CrMn2O4 in F-43m, no. 216 | ML-r2SCAN+U | magnetization 0.551 T